ML-r2SCAN+U gives NaTlRhMo<sub>2</sub>O<sub>15</sub>P<sub>3</sub> (space group P1) a largest spin moment within a sphere of 0.66 μB.
ML-r2SCAN+U gives FeIO<sub>4</sub> (space group Pca2<sub>1</sub>) a largest spin moment within a sphere of 3.93 μB.
ML-r²SCAN predicts that Mg11Zr3Sc22CrAu2 (space group C2/m) has a largest spin moment within a sphere of 3.36 μB.
ML-r²SCAN predicts that RhCr<sub>4</sub>SiC<sub>2</sub> (space group P-6m2) has a largest spin moment within a sphere of 1.70 μB.
ML-r²SCAN gives Co<sub>3</sub>SrGe<sub>2</sub> (space group P6<sub>3</sub>/mmc) a largest spin moment within a sphere of 1.89 μB.
ML-r2SCAN+U gives V<sub>4</sub>TiMnO<sub>12</sub> (space group C2) a largest spin moment within a sphere of 4.17 μB.
ML-r²SCAN gives Sn<sub>4</sub>AlV (space group P4/mcc) a largest spin moment within a sphere of 1.67 μB.
ML-r2SCAN+U gives VBi4O12 (space group C2/c) a largest spin moment within a sphere of 0.78 μB.
ML-r²SCAN predicts that Mn3Cu5Hg2Pd (space group I-42m) has a largest spin moment within a sphere of 4.09 μB.
ML-r²SCAN gives NbCuIrGa (space group F-43m) a largest spin moment within a sphere of 0.45 μB.
ML-r²SCAN gives NbFeB<sub>8</sub>MoOs (space group P6/mmm) a largest spin moment within a sphere of 2.03 μB.
ML-r²SCAN gives CuAc<sub>2</sub>O<sub>4</sub> (space group Cmce) a largest spin moment within a sphere of 0.53 μB.
ML-r²SCAN predicts that Ta2Nb5Co6 (space group R-3m) has a largest spin moment within a sphere of 1.21 μB.
ML-r²SCAN predicts that Ru<sub>3</sub>ZrB<sub>2</sub> (space group P6/mmm) has a largest spin moment within a sphere of 0.27 μB.
ML-r²SCAN predicts that Mn<sub>2</sub>Ta<sub>4</sub>U<sub>3</sub> (space group Imm2) has a largest spin moment within a sphere of 2.34 μB.
ML-r2SCAN+U predicts that Mn<sub>3</sub>Cr<sub>2</sub>SbP<sub>6</sub>O<sub>24</sub> (space group P1) has a largest spin moment within a sphere of 4.07 μB.
ML-r2SCAN+U predicts that LiCaMn<sub>2</sub>H<sub>2</sub>P<sub>3</sub>O<sub>12</sub> (space group C2/c) has a largest spin moment within a sphere of 4.26 μB.
ML-r2SCAN+U gives Sm2MnInO6 (space group P21/c) (remark: 4f moments left out) a largest spin moment within a sphere of 3.41 μB.
ML-r2SCAN+U gives Sr3Bi2MnO9 (space group R-3m) a largest spin moment within a sphere of 2.90 μB.
ML-r²SCAN gives CrMo<sub>2</sub>B<sub>2</sub> (space group P4/mbm) a largest spin moment within a sphere of 0.99 μB.
ML-r²SCAN predicts that PdMn<sub>2</sub>Ti<sub>3</sub> (space group P4/mmm) has a largest spin moment within a sphere of 0.59 μB.
ML-r²SCAN predicts that YGdCsHO<sub>4</sub> (space group P-1) has a largest spin moment within a sphere of 6.89 μB.
ML-r²SCAN gives Au<sub>2</sub>Pd<sub>2</sub>Cu (space group I4/mmm) a largest spin moment within a sphere of 0.30 μB.
ML-r²SCAN gives CaIn7Ni4Pd4 (space group P42/mcm) a largest spin moment within a sphere of 0.37 μB.
ML-r²SCAN gives Fe<sub>2</sub>Ti<sub>3</sub>Ge<sub>4</sub> (space group C2/m) a largest spin moment within a sphere of 2.29 μB.
ML-r²SCAN predicts that TiAg<sub>8</sub>V<sub>2</sub> (space group C2/m) has a largest spin moment within a sphere of 2.20 μB.
ML-r2SCAN+U gives CoSbVO<sub>6</sub> (space group P-31c) a largest spin moment within a sphere of 2.68 μB.
ML-r2SCAN+U gives TiFeCa<sub>2</sub>O<sub>6</sub> (space group R-3m) a largest spin moment within a sphere of 3.55 μB.
ML-r2SCAN+U predicts that Ga<sub>2</sub>NiTeO<sub>6</sub> (space group C2/c) has a largest spin moment within a sphere of 1.71 μB.
ML-r2SCAN+rVV10 gives UCa<sub>2</sub>Tl<sub>3</sub>Te<sub>6</sub> (space group C2/m) a largest spin moment within a sphere of 1.88 μB.
ML-r²SCAN predicts that AuCoY<sub>3</sub> (space group C2/m) has a largest spin moment within a sphere of 1.04 μB.
ML-r²SCAN gives AuPd<sub>12</sub>V<sub>3</sub> (space group Imma) a largest spin moment within a sphere of 1.70 μB.